Approximate values: calculated results with some random noise added.

With exchange and correlation described by approximate r2SCAN+rVV10 with HSE06 band edges, the barrier height for electrons going from MoSe<sub>2</sub> to LaOCl for a LaOCl/MoSe<sub>2</sub> heterobilayer is 1.30 eV.
With approximate r2SCAN+rVV10 with HSE06 band edges, the barrier height for electrons going from WSSe to WSeS for a WSeS/WSSe heterobilayer is about -0.1 eV.
The approximate r2SCAN+rVV10 with HSE06 band edges prediction for the barrier height for electrons going from MoSTe to MoSi<sub>2</sub>N<sub>4</sub> of a MoSi<sub>2</sub>N<sub>4</sub>/MoSTe heterobilayer is 0.0 eV.
For a WTeSe/PdSe<sub>2</sub> heterobilayer, we find the approximate r2SCAN+rVV10 with HSE06 band edges barrier height for electrons going from PdSe<sub>2</sub> to WTeSe to be -0.07 eV.
The table lists the approximate r2SCAN+rVV10 with HSE06 band edges barrier height for electrons going from Bi<sub>2</sub>Se<sub>3</sub> to SnS<sub>2</sub> for a SnS<sub>2</sub>/Bi<sub>2</sub>Se<sub>3</sub> heterobilayer as 1.13 eV.
The approximate r2SCAN+rVV10 with HSE06 band edges result for the barrier height for electrons going from CaFI to CH of a CH/CaFI heterobilayer is 0.44 eV.
The short answer is that the approximate r2SCAN+rVV10 with HSE06 band edges barrier height for electrons going from PtO<sub>2</sub> to Bi<sub>2</sub>Te<sub>2</sub>S for Bi2Te2S on PtO2 is -0.20 eV.
Estimated barrier height for electrons going from MoTeSe to YOI for an YOI/MoTeSe heterobilayer (approximate r2SCAN+rVV10 with HSE06 band edges): about 1.43 eV.
Q: What is the approximate r2SCAN+rVV10 with HSE06 band edges barrier height for electrons going from MgBr<sub>2</sub> to YOI for an YOI/MgBr<sub>2</sub> heterobilayer? A: -0.27 eV.
Modelling BiOI on In2Se3-oct with approximate r2SCAN+rVV10 with HSE06 band edges, one finds that the barrier height for electrons going from In<sub>2</sub>Se<sub>3</sub>-oct to BiOI is about 0.61 eV.
System: a ZrNCl/SbI<sub>3</sub> heterobilayer; functional: approximate r2SCAN+rVV10 with HSE06 band edges; barrier height for electrons going from SbI<sub>3</sub> to ZrNCl: about 0.07 eV.
The approximate r2SCAN+rVV10 with HSE06 band edges barrier height for electrons going from MoTeSe to MoSeS for a MoSeS/MoTeSe heterobilayer is 0.00 eV.
Entry for a PtSeS/PdSe<sub>2</sub> heterobilayer: approximate r2SCAN+rVV10 with HSE06 band edges barrier height for electrons going from PdSe<sub>2</sub> to PtSeS = about -0.5 eV.
